Approximate values from a learned model for known or invented materials (not first-principles results):

[ML-r²SCAN] (SiO2)0.701(La2O3)0.266(Ta2O5)0.032 glass (remark: a learned potential made the glass): estimated electronic band gap taking tail states into account = 4.47 eV
[ML-HSE] (La2O3)0.415(Al2O3)0.211(SiO2)0.374 glass (remark: a learned potential made the glass): estimated electronic band gap taking tail states into account = 5.43 eV